Surrogate-model predictions

When S migration by the interstitial mechanism in SiGe in F-43m (ordered zinc-blende, charge +1) is calculated with estimated r2SCAN, the hopping barrier for long-range diffusion is 1.29 eV.
We ran ML-HSE06 on the interstitial Br atom in the -1 charge state in zinc-blende ZnTe and found that its migration enthalpy is 0.99 eV.
When the -2 state of the C_O-V_O pair in bixbyite In2O3 is calculated with surrogate r2SCAN, the long-range migration barrier is 2.54 eV.
When interstitial vanadium diffusion in zinc-blende BAs in F-43m (neutral charge state) is calculated with ML-estimated r²SCAN, the migration barrier is 2.48 eV.
We ran ML-estimated r2SCAN on the -2 state of Si-site H with an adjacent Si vacancy in 4H-SiC and found that its rate-limiting migration barrier is 4.44 eV.
We ran estimated r2SCAN on Ni interstitial carrying total charge +1 in C (diamond-cubic) and found that its diffusion barrier is 0.41 eV.
We ran ML-r2SCAN on In substituting Ni and migrating via a Ni vacancy in NiSi (orthorhombic) and found that its migration barrier is 2.56 eV.
We ran ML-HSE06 on vacancy-assisted Te on O sites (with V_O) carrying total charge +2 in α-quartz SiO2 and found that its kinetic barrier to long-range diffusion is 4.13 eV.